Source of all values: a machine-learned model estimating the named method's output, not calculations or measurements. Some random noise has been added.

Note on Si incorporated on the Sn sublattice next to As incorporated on the Sn sublattice in tetragonal tin(II) oxide: association energy for neutral pair from neutral constituents (> 0 is attractive) with estimated HSE06 is 0.12 eV.
The estimated HSE06 value of the binding energy (positive if they attract) (between neutral defects) for Nb(i)–V(O) in wurtzite BeO is about 3.6 eV.
The estimated HSE06 result for the pair binding energy for neutral pair from neutral constituents (isolated defects minus complex) of Mo<sub>In</sub>-Cr<sub>i</sub> in zinc-blende InP (F-43m, cubic) is about 1.36 eV.
The estimated HSE06 value of the binding energy (positive if they attract) (between neutral defects) for Co on Ge's site next to Cr on Ge's site in diamond-cubic Ge (Fd-3m) is about 1.7 eV.
Within estimated HSE06, the pairing energy (positive if bound) for neutral defects for W on Si's site next to interstitial Cu in diamond cubic Si (Fd-3m) comes to 1.4 eV.
Based on estimated r2SCAN+rVV10, the work of separation (relaxed, with the impurity staying on whichever surface gives the lower energy) for the Cu(001)-on-B-terminated aluminium diboride-structured TiB2(0001) interface carrying Cr at a coverage of 0.50 ML (remark: this method has passed no lab check, and failed one on pairs that react) is estimated at 3.9 J/m2.
The complex binding energy (positive if bound) for neutral pair from neutral constituents for interstitial Cl next to interstitial Cr in alpha-SnO (P4/nmm), according to estimated HSE06, is 0.4 eV.
With exchange and correlation described by estimated r2SCAN+rVV10, the work of separation (relaxed separated slabs minus the joined interface, per unit area, with the impurity on its preferred side) for the Pd(111)-on-wurtzite-structured ZnO(10-10) interface carrying 7.0 atoms of F per square nanometre (remark: this method failed a lab check: a work of adhesion's change between two substrates) is 1.2 J/m2.
Modelling Pt on Ge's site next to interstitial Ti in diamond-cubic Ge (Fd-3m) with estimated HSE06, one finds that the binding energy of the complex for neutral pair from neutral constituents (isolated defects minus complex) is 1.65 eV.
Modelling the Ga_Ge–Cu_Si center in zinc blende SiGe (an ordered alloy) with estimated HSE06, one finds that the binding energy (positive if they attract) (between neutral defects) is 0.54 eV.
